# Surrogate-model predictions for possibly hypothetical materials

monoclinic ScBiSe₃ in P2₁/m, Bi-on-Se antisite (BiSe) | ML-r2SCAN+rVV10 with HSE06 band edges (remark: further charges may be stable) | transition level above valence band (0/-1) 0.44 eV
monoclinic BiSb₇Te₁₂ in C2/m, Sn substituting for Bi (SnBi) | ML-r2SCAN+rVV10 with HSE06 band edges (remark: further charges may be stable) | transition level above valence band (0/-1) 0.00 eV